formula	space group	method	remark	ω$_{max}$(Γ) [1/cm]
CaAs$_{2}$N$_{4}$	P2$_{1}$/m, monoclinic	ML-r2SCAN	without LO-TO splitting	979